These calculated values have been blurred a little, so none is exact

[approximate HSE06] α-Al2O3, F substituting for O paired with an O vacancy: thermodynamic charge transition level (+2/+1) from the valence band = 3.75 eV
[approximate HSE06] wurtzite GaN, Sn on the Ga sublattice immediately neighbouring Sn substituting for Ga: ε(+2/+1) referenced to the valence band edge = 2.94 eV
[approximate HSE06] β-Si3N4 in P63/m, Ti on Si's site next to a vacancy of N: -2/-3 level, VBM-referenced = 5.4 eV
[approximate HSE06] alpha-SnO in P4/nmm, complex of substitutional In on the Sn site and an empty O lattice site at nearest-neighbour separation: thermodynamic +1/-1 level above the valence band = 0.44 eV